Machine-learning estimates, not calculations

Within ML-predicted HSE, Ta on Al's site next to a vacancy of N in wurtzite AlN (space group P63mc) is found to have a pair binding energy for Ta_Al^1+ + V_N^1+ → (Ta_Al-V_N)^2+ (positive if bound) of 0.54 eV.